Estimated by a model fitted to DFT

| Compound | Functional | Work of separation [J m-2] |
|---|---|---|
| C2/m TaTe2(20-1) on P63/mmc Mg(0001) | estimated r2SCAN+rVV10 | 0.72 |